## K2Zn2WO6 (C2/m)
ML-r²SCAN results
electron effective mass m*: 1.61 m_0

## Tl2TcI2F4 (I4/mmm)
ML-r2SCAN+rVV10 results
electron effective mass m*: 10.9 m_0

## Ge2ON2 (Imm2)
ML-r2SCAN+rVV10 results
electron effective mass m*: 0.34 m_0

## Bi2PdO4 (P4/ncc)
ML-HSE06 with spin-orbit coupling where it matters, over all directions results
electron effective mass m*: 0.66 m_0

## AgAl31O48 (R3)
ML-r²SCAN results
electron effective mass m*: 11.0 m_0

## CaMgSc3Ni4F21 (P-31c)
ML-r2SCAN+U results
electron effective mass m*: 36 m_0

## Li2Mn3F8 (P-1)
ML-r2SCAN+U results
electron effective mass m*: 0.60 m_0

## SrBa(CO3)2 (R-3)
ML-r2SCAN+U results
electron effective mass m*: 1.00 m_0

## CoSiTeO6 (P-31c)
ML-r2SCAN+U results
electron effective mass m*: 0.49 m_0

## Tl2Ca2(SO4)3 (P212121)
ML-r²SCAN results
electron effective mass m*: 2.40 m_0

## GeTiO4 (I41/a)
ML-HSE06 with spin-orbit coupling where it matters, over all directions results
electron effective mass m*: 2.20 m_0

## Zn2VO4(OH) (P-1)
ML-r2SCAN, without spin-orbit coupling, over all directions results
electron effective mass m*: 5.5 m_0

## Na4USe5 (I4/m)
ML-r2SCAN+rVV10 results
electron effective mass m*: 10.7 m_0

## Sn9B2RhCl18F3 (Pnc2)
ML-r2SCAN+rVV10 results
electron effective mass m*: 3.3 m_0

## Cs3CePu2S6 (C2/m)
ML-r2SCAN+rVV10 results
electron effective mass m*: 14.4 m_0

## Cs(NH3)OH (R-3)
ML-r2SCAN+rVV10 results
electron effective mass m*: 0.46 m_0

## RbC4N3 (P-1)
ML-r²SCAN results
electron effective mass m*: 13.5 m_0

## AgSc(CrO4)2 (C2/m)
ML-r2SCAN+U results
electron effective mass m*: 1.84 m_0

## Ba3YSb3 (C2/c)
ML-r2SCAN+rVV10 results
electron effective mass m*: 0.70 m_0

## KCoMn2O6 (Cmcm)
ML-r²SCAN results
electron effective mass m*: 2.9 m_0

## NiCu(SeO3)2 (P21/c)
ML-r²SCAN results
electron effective mass m*: 12.8 m_0

## Ac5Ag5Te3Se2O5 (P-1)
ML-r2SCAN+rVV10 results
electron effective mass m*: 0.28 m_0

## BiSc(SeO3)3 (P212121)
ML-r²SCAN results
electron effective mass m*: 3.0 m_0

## C18H22Cl4N10O3Pb2 (C2/m)
ML-r2SCAN+rVV10 results
electron effective mass m*: 4.4 m_0

## Tl4Zn3F10 (P1)
ML-r²SCAN results
electron effective mass m*: 0.85 m_0

## C14H20FNTeSe (P21)
ML-r2SCAN+rVV10 results
electron effective mass m*: 4.5 m_0

## Cs7Rb7La4Hf7Al2O30 (Cm)
ML-r2SCAN+U results
electron effective mass m*: 0.66 m_0

## ZrPtGe (C2)
ML-r²SCAN results
electron effective mass m*: 0.86 m_0

## C11H12N4 (C2/c)
ML-r2SCAN+rVV10 results
electron effective mass m*: 4.9 m_0

## Ra2OS (Pmn21)
ML-r2SCAN+rVV10 results
electron effective mass m*: 0.41 m_0

## Ni2SnI6O18 (R-3)
ML-r²SCAN results
electron effective mass m*: 1.66 m_0

## Ni3Mo4O15 (P-42m)
ML-r2SCAN+U results
electron effective mass m*: 4.9 m_0